Estimated by a model fitted to DFT

Ca(100)/Zn(0001) interface by ML-estimated r2SCAN+rVV10 -> work of separation 1.5 J/m²
LiGa(110)/WTe2(001) interface by ML-estimated r2SCAN+rVV10 -> work of separation 0.6 J/m²
AuZn(100)/Ti2AlC(0001) interface by ML-estimated r2SCAN+rVV10 -> work of separation 3.8 J/m²
KZnF3(100)/cubic CdS(100) interface by ML-estimated r2SCAN+rVV10 -> work of separation 0.9 J/m²
Ca(111) on LaScO3(001) (orthorhombic perovskite structure) by ML-estimated r2SCAN+rVV10 (remark: this method failed a lab check: a work of adhesion's change between two substrates) -> work of separation 1.2 J/m²
Pnma YScO3(001) on Pnma LaGaO3(100) by ML-estimated r2SCAN+rVV10 -> work of separation 3 J/m²
HoTl(111)/W2C(010) interface by ML-estimated r2SCAN+rVV10 -> work of separation 3.7 J/m²
NbP(001)/ZnIn2Te4(100) interface by ML-estimated r2SCAN+rVV10 (remark: this method failed a lab check: work of separation) -> work of separation 1.8 J/m²